Machine-learning estimates, not calculations

Q: What does ML-predicted DFT-HSE06 give for the (F(i) + Mg(W)) complex in 2H-tungsten(IV) selenide?
A: The binding energy (Mg(W)[−] + F(i)[−] -> (Mg(W)-F(i))[2−], > 0 is attractive) is 0.2 eV.

Task: estimate the estimated DFT-HSE06 result for the (W(Zr) + F(O)) complex in baddeleyite (zirconium(IV) oxide) (remark: shallow levels aren't counted).
Answer: triple donor level (3+/2+) above Ev 2.74 eV

Q: What does ML-predicted DFT-HSE06 give for the (Ni(i) + Zr(Mg)) complex in magnesium monoxide (MgO)?
A: The binding energy (Zr(Mg)[+] + Ni(i)[0] -> (Zr(Mg)-Ni(i))[+], > 0 is attractive) is 0.48 eV.

Task: estimate the ML-predicted DFT-HSE06 result for N on O's site next to interstitial K in alpha-Al2O3 (R-3c) (remark: shallow levels aren't counted).
Answer: donor level (+/0) above Ev 2.44 eV

Q: What does surrogate DFT-HSE06 give for the (N(i) + Sb(Si)) complex in 4H-carborundum?
A: The binding energy (Sb(Si)[+] + N(i)[+] -> (Sb(Si)-N(i))[2+], > 0 is attractive) is -0.75 eV.

Task: estimate the ML-estimated DFT-HSE06 result for Ta on In's site next to Te on O's site in bixbyite In2O3 (Ia-3).
Answer: binding energy (EF at the CBM, > 0 is attractive) 0.13 eV

Q: What does ML-estimated DFT-HSE06 give for the (C(i) + La(Ga)) complex in gallium mononitride (GaN)?
A: The binding energy (La(Ga)[0] + C(i)[+] -> (La(Ga)-C(i))[+], > 0 is attractive) is 0.4 eV.

Q: What does estimated DFT-HSE06 give for Sb on Ga's site next to a vacancy of O in beta-Ga2O3 (C2/m) (remark: shallow levels aren't counted)?
A: The donor level (+/0) above Ev is 3.43 eV.

Q: What does ML-predicted DFT-r2SCAN give for diffusion of interstitial Cu in zinc monoxide (ZnO) (q = +2)?
A: The migration barrier is 0.53 eV.

Q: What does surrogate DFT-HSE06 give for the (Te(O) + Ta(Hf)) complex in monoclinic hafnium(IV) oxide?
A: The binding energy (neutral pair from neutral constituents, > 0 is attractive) is 0.58 eV.

Q: What does ML-predicted DFT-HSE06 give for the (C(La) + Be(La)) complex in hexagonal lanthanum sesquioxide (P-3m1, trigonal) (remark: shallow levels aren't counted)?
A: The transition level (5+/4+) below Ec is 5.2 eV.

Q: What does estimated DFT-HSE06 give for diffusion of interstitial Co in yttrium(III) fluoride (YF3) (Pnma, orthorhombic) (orthorhombic, q = +1)?
A: The migration barrier is 1.25 eV.

Q: What does estimated DFT-HSE06 give for the (W(Hf) + Sc(Zr)) complex in hafnium zirconate (HfZrO4) (Pc, monoclinic) (ordered alloy)?
A: The binding energy (Sc(Zr)[−] + W(Hf)[2+] -> (Sc(Zr)-W(Hf))[+], > 0 is attractive) is 0.48 eV.

Q: What does surrogate DFT-HSE06 give for the (N(B) + In(B)) complex in hexagonal boron nitride (remark: shallow levels aren't counted)?
A: The double donor level (2+/+) above Ev is 0.49 eV.

Task: estimate the ML-estimated DFT-HSE06 result for the (Re(Mo) + Li(Mo)) complex in molybdenite (moly disulfide) (P6_3/mmc, hexagonal).
Answer: binding energy (neutral pair from neutral constituents, > 0 is attractive) 1.48 eV

Q: What does surrogate DFT-r2SCAN give for migration of the N(O)–V(O) pair in strontium titanium trioxide (SrTiO3) (I4/mcm, tetragonal) (tetragonal, q = -1)?
A: The migration barrier is 2.34 eV.